Machine-learning estimates, not calculations

We ran surrogate r2SCAN+rVV10 on orthorhombic Hf3AlN(001)/cubic PbSe(111) (remark: this method failed a lab check: work of separation) and found that its work of interfacial separation is 1.91 J/m².
When cubic YZn(100)/rock-salt NdSb(100) is calculated with surrogate r2SCAN+rVV10, the work of interfacial separation is 1.6 J/m².
We ran surrogate r2SCAN+rVV10 on rhombohedral CuRhO2(10-14)/tetragonal Ba2ZnN2(110) and found that its work of interfacial separation is 1.54 J/m².
We ran surrogate r2SCAN+rVV10 on Fm-3m DyH2(111) on Fm-3m Pb(100) and found that its work of interfacial separation is 0.95 J/m².